Surrogate-model predictions for possibly hypothetical materials

[ML-r²SCAN] Ba6MgCu2Pd3O12 (Amm2): estimated band gap E_g = 0.75 eV
[ML-r²SCAN+rVV10 with HSE06 band edges] R-3m KLaO2 (10-14)/Pnma YF3 (010) heterointerface: valence band lineup (KLaO2 measured from YF3) = 4.43 eV
[ML-r²SCAN+rVV10] RhSb3Se8 (P4/mmm) (remark: without LO-TO splitting): maximum zone-center phonon frequency (no LO-TO splitting) = 235 cm-1
[ML-r²SCAN] Pt3Sn on amorphous HfSiO4 (remark: a learned potential made the glass; this method failed a lab check): Φ_m,eff = 5.07 eV
[ML-r²SCAN] ZnCoH5 (C2221), (001) face: E_vac − E_VBM = 5.67 eV
[ML-r²SCAN] Cs2HfTa3O9F3 (P-43m): estimated band gap E_g = 4.22 eV
[ML-r²SCAN] a-SnO2–PbO (86 mol% SnO2, 14 mol% PbO) (remark: a learned potential made the glass): DC dielectric constant = 15.7
[ML-r²SCAN] amorphous Ti59P41 oxide (remark: a learned potential made the glass): DC dielectric constant = 14.3
[an ML model of a dielectric-dependent hybrid + spin-orbit coupling] Sr0.5Pb0.5Hf0.25Ti0.75O3/Sr0.5Pb0.5HfO3, pseudomorphic on KNb0.5Sb0.5O3(001) (remark: this method failed a lab check): valence band lineup (Sr0.5Pb0.5Hf0.25Ti0.75O3 measured from Sr0.5Pb0.5HfO3) = 0.03 eV
[ML-r²SCAN] Ca4MgS5 (P-62m): ΔH_f = -2.26 eV/atom
[ML-r²SCAN] SrMg3 (R-3m), (0001) face: electron work function = 2.67 eV
[ML-r²SCAN] Mn2ZrO6 (C2/m) (remark: without LO-TO splitting): maximum zone-center phonon frequency (no LO-TO splitting) = 755 cm-1
[ML-r²SCAN] CuNiSe2 (Cmc21), (010) face: E_surf = 0.33 J m-2
[ML-r²SCAN+U] ScCrF6 (R-3), at 300 K: κ_lat without phonon-isotope scattering = 6.5 W/m-K
[ML-r²SCAN] Zr3In6FeCoTc2 (Cm): estimated band gap E_g = 0.00 eV
[ML-HSE06 + spin-orbit coupling] Al0.9375Ga0.0625As0.5625P0.4375/In0.0625Al0.125Ga0.8125P, pseudomorphic on GaAs0.375P0.625(001) (remark: this method failed a lab check): conduction band lineup (In0.0625Al0.125Ga0.8125P measured from Al0.9375Ga0.0625As0.5625P0.4375) = 0.31 eV